Machine-learning estimates (not simulated directly):

When H in an interstitial position (H_{i}) in Ti2FePtSb2 in I-42d (under the most favorable growth conditions for the defect) is calculated with ML-r²SCAN with HSE06 band edges (remark: further charges may be stable), the formation energy with the Fermi level at midgap is 1.3 eV.
We ran ML-r2SCAN on a neutral Co vacancy in NbCoRu in P63/mmc (Co-rich) and found that its formation enthalpy is 1.7 eV.